Machine-learned estimates follow: all values approximate what the named method would give, and none is a calculation or measurement. Some random noise has been added.

The value we adopt for the ML-estimated HSE06 E_b (positive = bound) for neutral defects of the complex formed by the Mn interstitial and substitutional N in diamond cubic Si (Fd-3m) is 2.02 eV.
We consider Hf on Ge's site next to interstitial Fe in zinc-blende SiGe (F-43m, an ordered alloy), for which the ML-estimated HSE06 binding energy (positive if they attract) (between neutral defects) is 1.4 eV.
The ML-estimated HSE06 number for the association energy for neutral defects (positive means attraction) of Fe on Ge's site next to interstitial O in diamond-cubic Ge (Fd-3m) is 0.58 eV.
With ML-estimated HSE06, the binding energy (positive if they attract) (between neutral defects) for Cr on Si's site next to interstitial Zr in diamond cubic Si (Fd-3m) is 2.50 eV.
If you need the association energy (neutral defects, energy released on pairing) for a substitutional Li dopant neighboring a substitutional vanadium dopant in diamond cubic Si (Fd-3m), ML-estimated HSE06 gives 3.1 eV.
The entry for the (Ta$_{Si}$–Mg$_{Si}$) defect complex in Si-I records the ML-estimated HSE06 E$_{b}$ for neutral pair from neutral constituents (> 0 is attractive) as 2.8 eV.
ML-estimated HSE06 total neutral-cluster binding energy for a monovacancy with one In and one C substituted in its first shell in diamond-cubic Ge (No. 227): 1.4 eV.
Estimated binding energy of the added interstitial for one Zn atom in an interstitial position attached to a cluster of two Zn substituted next to a vacancy in germanium (remark: all defects neutral) (ML-estimated HSE06): about 3.37 eV.
We report the ML-estimated HSE06 binding energy (positive if they attract) (between neutral defects) for Pd on Ge's site next to interstitial Ta in diamond-cubic Ge (Fd-3m) as about 2.0 eV.
Within ML-estimated HSE06, the total binding energy (fully separated minus clustered, neutral charge states throughout) for a single SeMg3V defect in diamond-cubic Ge (Fd-3m) comes to 5.3 eV.
At the ML-estimated HSE06 level, the trapping energy (energy released when the neutral cluster binds one more neutral interstitial) for one Cl atom in an interstitial position added to a vacancy decorated with two S on adjacent substitutional sites in diamond cubic Si is about 4.2 eV.
As for the complex formed by a N dopant on a Ge site and a Ni dopant on a Ge site (N$_{\mathrm{Ge}}$–Ni$_{\mathrm{Ge}}$) in zinc-blende GeSi (#216, ordered alloy), the binding energy of the complex (positive means attraction) for neutral pair from neutral constituents with ML-estimated HSE06 comes out at 1.18 eV.
For the complex formed when the Al interstitial joins a cluster of one Te substituted next to a vacancy in diamond-cubic Ge (Fd-3m) (remark: all defects neutral), we find the ML-estimated HSE06 interstitial-to-cluster binding energy to be 4.3 eV.
This section concerns an Al–Pd defect pair (Al_{i}–Pd_{Ge}) in diamond-cubic germanium (Fd-3m, cubic), whose complex binding energy for neutral defects (energy cost of separating the pair) in ML-estimated HSE06 is about 2.84 eV.
The predicted E<sub>bind</sub> for neutral defects (isolated defects minus complex) for the Be–Cr complex (BeGe–CrGe) in zinc-blende SiGe (ordered alloy), using ML-estimated HSE06, is about 0.3 eV.
